Machine-learning estimates for materials that may not exist:

With ML-r2SCAN, we obtain for a-SiO2/(Sm,Mg)O_x/a-HfO2 (Sm:Mg = 75:25 in the interlayer) (remark: a learned potential made the glass; this method failed a lab check; the HfO2 is largely crystalline) a threshold shift of -0.477 V.
Calculations on a-SiO2/(Rb,Tc)O_x/a-HfO2 (Rb:Tc = 75:25 in the interlayer) with ML-r2SCAN (remark: a learned potential made the glass; this method failed a lab check; the HfO2 is largely crystalline) yield a threshold shift of -1.511 V.